To the reader: each result here is what a machine-learned model estimates the named functional would give, not a calculation or measurement. Some random noise has been added.

According to estimated HSE06, the binding energy (neutral pair from neutral constituents, positive = bound) for the As$_{O}$–Cu$_{i}$ center in antiferrodistortive SrTiO$_{3}$ equals 3.2 eV.
With exchange and correlation described by estimated HSE06, the binding energy (positive if they attract) (between neutral defects) for interstitial Cr next to interstitial Sc in ZnTe (F-43m) is 0.4 eV.
At the estimated HSE06 level, the association energy (positive if bound) for neutral defects for Cl on F's site next to interstitial Pt in CaF2 (Fm-3m) is about 0.34 eV.
Estimated HSE06 neutral binding energy (referenced to the two isolated neutral defects, positive if pairing is favoured) for a single F adatom immediately neighbouring Sc on the Mo sublattice in 1L MoSe2: about 1.5 eV.
The estimated HSE06 binding energy Eb (neutral pair from neutral constituents, energy cost of separating the pair) for a bismuth–gold defect pair (Bi_O–Auᵢ) in cassiterite (SnO₂) is 1.4 eV.
Estimated HSE06 predicts the E$_{bind}$ (positive means attraction) for neutral defects for P on B's site next to Re on B's site in h-BN (P63/mmc) to be 2.39 eV.
The estimated HSE06 data give the binding energy of the complex (neutral defects, positive if bound) for interstitial Ag next to interstitial Ti in 2H-MoS2 (P63/mmc) as about 0.94 eV.
The value we adopt for the estimated HSE06 association energy (neutral pair from neutral constituents, energy released on pairing) of F on O's site next to Se on O's site in cubic Sc2O3 (Ia-3) is 0.2 eV.
